Output of a DFT surrogate for possibly hypothetical materials (not calculations):

With an ML model of a dielectric-dependent hybrid + spin-orbit coupling, we obtain for the KNbO₃/LaInO₃ interface, strained to La₀.₅Bi₀.₅Al₀.₂₅In₀.₇₅O₃ (001) (remark: this method failed a lab check) an electron barrier from the first layer into the second of 2.04 eV.
Calculations on the (131) surface of PbGd2F8 (C2/m) with ML-r²SCAN+rVV10 yield an ionization potential of 7.94 eV.
With ML-r2SCAN meta-GGA, we obtain for non-crystalline W₇₈Sn₂₂ (remark: a learned potential made the glass) a density of 15.58 g/cm³.
Calculations on the Bi₃W–Al₂O₃ interface with ML-r2SCAN meta-GGA (remark: a learned potential made the glass; this method failed a lab check) yield an effective work function of 4.33 eV.
With an ML model of a learned potential, we obtain for Al₀.₆₉Si₀.₃₁O₁.₄₁₉N₀.₁₅₈ glass a density of 2.77 g/cm³.
With an ML model of a dielectric-dependent hybrid + spin-orbit coupling, we obtain for the PbTiO₃/PbTi₀.₅Sn₀.₅O₃ interface, strained to GdScO₃ (001) (remark: this method failed a lab check) an electron barrier from the first layer into the second of 0.51 eV.
With ML-r2SCAN meta-GGA, we obtain for Tl-doped Ni at 600 K a free energy of segregation to grain boundaries of -0.98 eV.
Calculations on the Ir(100)–ZrNCl monolayer interface with ML-r²SCAN+rVV10 with HSE06 band edges (remark: this method failed a lab check) yield an electron barrier of 0.47 eV.
With ML-r2SCAN meta-GGA, we obtain for Be and Hg on each other's sites in BeHg6 (R-3) (charge: 0) an energy to exchange two nearby atoms of 0.82 eV.
With ML-r²SCAN+rVV10 with HSE06 band edges, we obtain for Fm-3m Al(111) on Fm-3m K2Se(111) (remark: this method failed a lab check) an electron barrier of 1.40 eV.
Calculations on 80.9HfO₂-6Al₂O₃-9.8MgO-3.3Ta₂O₅ glass (mol%) with ML-r²SCAN with HSE06's shift (remark: a learned potential made the glass; this method failed a lab check) yield a predicted Tauc gap of 5.29 eV.
With ML-r²SCAN+rVV10, we obtain for Ag₃GaI₄ (Pmna) a mean electron mass of 0.48 electron masses.
With ML-r2SCAN meta-GGA, we obtain for Mg₄HfTi₃O₁₂ (I4mm) a mean lattice thermal conductivity with one isotope of each element at 300 K by the Boltzmann equation in r2SCAN of 5.4 W/(m K).
With ML-HSE06 hybrid DFT, we obtain for KTl₂F₇ (C2/m) a predicted band gap of 4.03 eV.
Calculations on the Sr self-interstitial (Srᵢ) in SrAgP (P6₃/mmc) with ML-r²SCAN with HSE06 band edges (remark: further charges may be stable) yield a transition level above valence band (+1/0) of 0.76 eV.
With an ML model of a learned potential, we obtain for amorphous Se45Sb6S49 a density of 3.26 g/cm³.